Estimates, from a fitted model

# ML-estimated melting point [K]; ML-estimated volume per atom [Å³]
MgRu₂ = 1718, 15.29
PbClBr = 700, 27.5
FeI3 = 619, 35.6
LaGeSe = 1678, 25.1
ZnCl₀.₂I₁.₈ = 687, 36.5
CeSn = 1753, 30.5
TiGa = 1736, 15.97
CaSn2 = 1069, 29.1
KAg₃S₂ = 1069, 22.2
Ba₂YAlTe₅ = 1444, 35.0
Sr₃SbAs = 1660, 34.5
Rb₁₁O₃ = 593, 57.1
Cl4S = 254, 28.2
Re₃Ir₅ = 2934, 14.17
Mg₀.₈₉Al₀.₁₁B₂ (space group P6/mmm, hexagonal) = 1951, 9.71
ZrFeSi₃Cl₁₈ = 460, 27.1